Machine-learning estimates, not calculations

F-43m ZnSe(110)/P4/nmm BaZrN2(001) interface by ML-predicted r2SCAN+rVV10 => interfacial work of separation 0.56 J/m2